The numbers that follow are not calculations or measurements: all are machine-learned estimates of what the specified method would give. Some random noise has been added.

For the neutral-pair binding energy (positive when the pair is more stable than its separate neutral parts) for the first-neighbour pair formed by substitutional Sb on the Ge site and B at a site normally held by Ge in SiGe, ordered as zinc blende (the real alloy is random), the ML-predicted HSE06 value is about 1.8 eV.
Note on the Nb5Si3/Ge(111) interface with the Sc_i defect (remark: an idealized interface): segregation energy per atom (most stable interface position minus a position inside the semiconductor) with ML-predicted r2SCAN is -2.32 eV.
What does ML-predicted r2SCAN give for the minimum segregation energy (interface minus semiconductor interior, at the most favourable site) of interstitial Fe in the interfacial region of amorphous Zr0.9Al0.1O1.95/Si(001) (remark: an idealized interface; a learned potential made the glass)? -0.4 eV.
Our ML-predicted HSE06 estimate of the pairwise binding energy for interstitial Cr next to In at a site normally held by Zn in ZnO (P63mc) (remark: all defects neutral) is 0.02 eV.
The short answer is that the ML-predicted HSE06 binding energy (cost of moving the two defects far apart, all species neutral) for a defect pair in germanium with a substitutional Mn atom next to the Co-on-Ge substitution is 0.7 eV.
ML-predicted r2SCAN predicts the solute segregation energy (energy with the dopant at its preferred interface site less that with it in the semiconductor) for the amorphous Y0.8Sr0.2O1.4/Si(001) heterointerface hosting Sn substituting for Si (remark: an idealized interface; a learned potential made the glass) to be -0.1 eV.
With exchange and correlation described by ML-predicted r2SCAN, the relaxed work of separation (cost per unit area of detaching the film, with the impurity on the more favourable face) for Au(001) on O-ended PtCoO2(0001) (delafossite structure) with 11.0 atoms of Cl per square nanometre where the two meet (remark: not checked against measurements) is about 0.0 J/m².
